Approximate values: calculated results with some random noise added.

The approximate r2SCAN+rVV10 with HSE06 band edges result for the conduction-band edge of BN above that of MgBr₂ of BN on MgBr2 is 0.58 eV.
[approximate r2SCAN+rVV10 with HSE06 band edges] The conduction-band edge of Mo₀.₅W₀.₅Se₂ above that of MgAl₂Se₄ for Mo0.5W0.5Se2 on MgAl2Se4 is -0.4 eV.
The conduction-band edge of InOBr above that of GaS for the InOBr/GaS vdW heterojunction, according to approximate r2SCAN+rVV10 with HSE06 band edges, is about -0.78 eV.
For the ZrS₃/In2Se3-oct vdW heterojunction, the approximate r2SCAN+rVV10 with HSE06 band edges conduction-band edge of ZrS₃ above that of In₂Se₃-oct is 0.92 eV.
Q: What is the approximate r2SCAN+rVV10 with HSE06 band edges conduction-band edge of PtTeS above that of PtSeTe for the PtTeS/PtSeTe vdW heterojunction (remark: unreliable, as it has next to no gap)? A: -1.0 eV.
The approximate r2SCAN+rVV10 with HSE06 band edges number for the conduction-band edge of PdSe₂ above that of ZrS₂ of the PdSe₂/ZrS₂ vdW heterojunction is about 1.50 eV.
Within the approximate r2SCAN+rVV10 with HSE06 band edges approximation, the conduction-band edge of MoSeS above that of ZrSeS for the MoSeS/ZrSeS vdW heterojunction takes the value about 0.81 eV.
For the arsenene/BiClTe vdW heterojunction, the conduction-band edge of arsenene above that of BiClTe expected from approximate r2SCAN+rVV10 with HSE06 band edges is 1.2 eV.
The entry for HfS2 on In2Se3-oct records the approximate r2SCAN+rVV10 with HSE06 band edges conduction-band edge of HfS₂ above that of In₂Se₃-oct as 0.86 eV.
Property: conduction-band edge of PtTe₂ above that of ZnPS₃; system: the PtTe₂/ZnPS₃ vdW heterojunction; approximate r2SCAN+rVV10 with HSE06 band edges value: -0.58 eV.
For a system consisting of the phosphorene/GaSe vdW heterojunction, the approximate r2SCAN+rVV10 with HSE06 band edges conduction-band edge of phosphorene above that of GaSe is -0.72 eV.
Result for the In2Se3-tet/TeO₂ vdW heterojunction, approximate r2SCAN+rVV10 with HSE06 band edges level, conduction-band edge of In₂Se₃-tet above that of TeO₂: -1.30 eV.
Approximate r2SCAN+rVV10 with HSE06 band edges | the BiBrTe/MoS₂ vdW heterojunction | conduction-band edge of BiBrTe above that of MoS₂ | about -0.37 eV
Note on In2Se3-oct on Bi2Te2S: conduction-band edge of In₂Se₃-oct above that of Bi₂Te₂S with approximate r2SCAN+rVV10 with HSE06 band edges is about 0.00 eV.
